These calculated values have been blurred a little, so none is exact

| crystal | space group | case | method | result |
|---|---|---|---|---|
| HfO2 | Pca21 | Zr on Hf's site next to Zr on Hf's site | approximate hybrid DFT (HSE06) | E_bind (positive if bound) for (Zr_{Hf}–Zr_{Hf}) (q = -1) from Zr_{Hf} (q = -1) + Zr_{Hf} (q = 0) 0.15 eV |
| zinc-blende GaAs | F-43m | Mg_{Ga}–S_{As} pair | approximate hybrid DFT (HSE06) | E_bind (positive if bound) for (Mg_{Ga}–S_{As}) (q = 0) from Mg_{Ga} (q = -1) + S_{As} (q = +1) 0.99 eV |
| beta-Si3N4 | P63/m | Mg on Si's site next to Si on N's site | approximate hybrid DFT (HSE06) | E_bind (positive if bound) for neutral pair from neutral constituents 6.03 eV |
| monoclinic Ga2O3 | - | Al_{Ga}–Li_{i} pair | approximate hybrid DFT (HSE06) | E_bind (positive if bound) for (Al_{Ga}–Li_{i}) (q = +1) from Al_{Ga} (q = 0) + Li_{i} (q = +1) 0.43 eV |